# Surrogate-model predictions for possibly hypothetical materials (not first-principles results)

We ran ML-r2SCAN and HSE06 on rhombohedral Ba<sub>2</sub>AcTaO<sub>6</sub> (R-3) and found that its static dielectric constant κ is 39.1.